Surrogate-model predictions

1. monoclinic HfO2, one Fe atom in place of a host Hf atom directly beside the Ti-on-Hf substitution: surrogate HSE06 (remark: shallow levels aren't counted) ε(+1/0) referenced to the valence band edge 0.72 eV
2. 4H-SiC, Mg on the Si sublattice and S substituting for C side by side: ML-HSE06 (remark: shallow levels aren't counted) ε(+1/0) above the valence band maximum 0.34 eV